Surrogate-model predictions

| Compound | Symmetry | Case | Method | Remark | Result |
|---|---|---|---|---|---|
| wurtzite GaN | - | complex of cadmium in place of one gallium atom and a strontium atom occupying a gallium site | estimated HSE06 | shallow levels aren't counted | transition level above valence band (0/-1) 0.62 eV |
| monoclinic ZrO2 | - | Zr substituting for O as a nearest neighbour of F occupying one O site | ML-predicted HSE06 | shallow levels aren't counted | transition level above valence band (0/-1) 4.67 eV |
| β-Ga2O3 | - | complex of substitutional W on the Ga sublattice and interstitial H | ML-predicted HSE06 | shallow levels aren't counted | +2/+1 ionization level above the VBM 3.13 eV |
| InGaZnO4 | P2/m | one Sc atom in place of a host In atom in the first coordination shell of substitutional As on the O site, an ordered alloy | ML-HSE06 | shallow levels aren't counted | transition level above valence band (+2/+1) 1.34 eV |